Machine-learning estimates, not calculations

According to ML-predicted r2SCAN+rVV10, rhombohedral SrSn$_2$As$_2$(0001) on trigonal BaMg$_2$Bi$_2$(0001) (remark: this method failed a lab check: work of separation) has a work of separation of 0.5 J/m².
At the ML-predicted r2SCAN+rVV10 level, Td-TaIrTe$_4$(001) on L12 CuAu$_3$(100) shows a work of separation of 1.2 J/m².
According to ML-predicted r2SCAN+rVV10, cubic ScPd$_3$(100) on β-Mo$_2$N(101) has a work of separation of 3.8 J/m².
According to ML-predicted r2SCAN+rVV10, L12 ScRh$_3$(110) on α-Al(100) has a work of separation of 5.2 J/m².
At the ML-predicted r2SCAN+rVV10 level, cubic ZrRu(100) on rhombohedral SrZrN$_2$(10-14) (remark: this method failed a lab check: work of separation) shows a work of separation of 2 J/m².
At the ML-predicted r2SCAN+rVV10 level, hexagonal LaZn$_5$(11-21) on B2 YAg(110) shows a work of separation of 2.3 J/m².
At the ML-predicted r2SCAN+rVV10 level, cubic YP(100) on cubic TiN(100) shows a work of separation of 1 J/m².
According to ML-predicted r2SCAN+rVV10, the OsO$_2$(101)/Cu(001) interface (remark: this method has passed no lab check, and failed one on pairs that react) has a work of separation of 2 J/m².
At the ML-predicted r2SCAN+rVV10 level, tetragonal TiAl(110) on fcc Pt(110) shows a work of separation of 5.5 J/m².
According to ML-predicted r2SCAN+rVV10, orthorhombic Gd$_3$NbO$_7$(010) on chalcopyrite CaGeN$_2$(001) has a work of separation of 1.6 J/m².
According to ML-predicted r2SCAN+rVV10, Pm-3m HfRu(110) on R-3c FeBO3(0001) (remark: this method failed a lab check: work of separation) has a work of separation of 2.7 J/m².
At the ML-predicted r2SCAN+rVV10 level, L10 NbIr(110) on cubic Ba$_3$SnO(110) shows a work of separation of 1.6 J/m².
At the ML-predicted r2SCAN+rVV10 level, rutile RuO$_2$(110) on CsCl-type NdZn(110) shows a work of separation of 3.9 J/m².
According to ML-predicted r2SCAN+rVV10, α-W(110) on fcc Pb(100) has a work of separation of 2.3 J/m².
At the ML-predicted r2SCAN+rVV10 level, bcc Mo(111) on bcc V(110) shows a work of separation of 4.9 J/m².
At the ML-predicted r2SCAN+rVV10 level, tetragonal TiAl$_3$(101) on cubic FeRh(111) shows a work of separation of 4.2 J/m².